| Formula | Symmetry | Functional | Result |
|---|---|---|---|
| SrSb5 | P21/m | ML-r2SCAN meta-GGA | interband ε2 (2 eV) 28.3 |
| Sr2Ag2O5 | Pbam | ML-r2SCAN meta-GGA | mean phonon frequency 269 cm-1 |
| SrNb(PO4)2 | C2/m | ML-r2SCAN meta-GGA | predicted least direct gap 0.83 eV |
| BaAuSF | Cmme | ML-r2SCAN meta-GGA | highest polar longitudinal frequency 350 cm-1 |